compound & symmetry & system & theory & remark & result \\
\hline
amorphous tellurium zinc gallium magnesium oxide (Zn/(Te+Zn+Ga+Mg) = 0.21, Ga/(Te+Zn+Ga+Mg) = 0.14, Mg/(Te+Zn+Ga+Mg) = 0.09) & - & - & ML-DFT-r2SCAN & a learned potential made the glass & static dielectric constant 15.8 \\
Ti₆As₂O & No. 12 & - & ML-DFT-HSE06 & - & predicted electronic band gap 0.00 eV \\
Ra₄SrO₅ & No. 87 & - & ML-DFT-r2SCAN & without LO-TO splitting & highest Γ-point phonon frequency 316 cm-1 \\
Ga₈BRuO₁₃ & No. 4 & point defect Ruᵢ, defect formation energy minimized over growth conditions & ML-r2SCAN with HSE06 band edges & further charges may be stable & formation energy for EF in the middle of the band gap 3.51 eV \\
gold containing dissolved manganese at 700 kelvin & - & - & ML-DFT-r2SCAN & - & GB segregation free energy -0.05 eV \\
a-Ge–Se–S (25 at.% Ge, 38 at.% Se and 37 at.% S) & - & - & ML-r2SCAN+D3 & a learned potential made the glass & formation energy -0.16 eV per atom \\
Ti–P metallic glass (65 at.% Ti and 35 at.% P) & - & - & ML-DFT-r2SCAN & a learned potential made the glass; the modulus is about 15% above a fully relaxed glass's & modulus of elasticity 161 GPa \\
amorphous lanthanum niobium germanium oxide (Nb/(La+Nb+Ge) = 0.32, Ge/(La+Nb+Ge) = 0.3) & - & - & ML-r2SCAN+rVV10 & a learned potential made the glass & formation energy -2.90 eV per atom \\